Surrogate-model predictions for possibly hypothetical materials (not simulated directly)

1. HfZrInC (P-3m1), (0001) surface: ML-r²SCAN ΔE_F* (r2SCAN) -3.25 eV
2. VFe$_4$Rh (081) (Cmmm, No. 65): ML-RPBE RPBE adsorption energy of NH$_2$ -0.66 eV
3. HfB$_{12}$Sn$_3$ (114) (P4/mmm, No. 123): ML-RPBE E$_{ads}$(H) from RPBE -0.60 eV
4. Y7Ga7Co8Ge8 (P21), (001) surface: ML-r²SCAN r²SCAN adsorption energy of OH -1.79 eV
5. In$_9$Ga$_3$CuPt$_2$ (110) (Imma, No. 74): ML-r²SCAN ΔE_O* (r2SCAN) 0.07 eV
6. CaFe$_2$P$_2$ (001) (I4/mmm, No. 139): ML-RPBE E$_{ads}$(N) from RPBE 0.19 eV
7. PuFe$_2$Ga (001) (Pmma, No. 51): ML-RPBE E$_{ads}$(N) from RPBE -0.78 eV
8. Re$_3$Ir (100) (I4$_1$/amd, No. 141): an ML model of the study of adsorption in HSE06+D4 (starting from r2SCAN's structures) HSE06-D4 E$_{ad}$ of F -1.11 eV